formula; space group; case; theory; remark; result
rhombohedral Ca6Mg2Sb2Te5; #166; neutral tellurium-site vacancy, Te-rich; ML-r²SCAN+rVV10; -; formation energy 4.64 eV
Ni32Ge16B52 glass (at.%); -; -; ML-r2SCAN meta-GGA; a learned potential made the glass; dens. 6.23 g/cc
amorphous Al62Ta24Si14 oxide; -; -; ML-r2SCAN meta-GGA; a learned potential made the glass; estimated band gap including tail states 3.90 eV
hexagonal barium titanium trisulfide (BaTiS3); #185; -; ML-r2SCAN meta-GGA; -; conduction-band effective mass 0.69 m0
GdScGe2O7; C2; -; ML-r2SCAN meta-GGA; -; valence-band hole effective mass 3.2 m0
VN(100) on an Y3Ge4(001) substrate; -; -; ML-r²SCAN+rVV10; this method failed a lab check; work of interfacial separation 1.52 J/m²
InAs0.8125P0.1875/Al0.75Ga0.25Sb on GaSb(001); -; -; ML-HSE06 + spin-orbit coupling; this method failed a lab check; CBO (Al0.75Ga0.25Sb relative to InAs0.8125P0.1875) 1.31 eV
Cr on InP(001); -; -; ML-r2SCAN meta-GGA; -; interface energy E_int 0.91 J/m²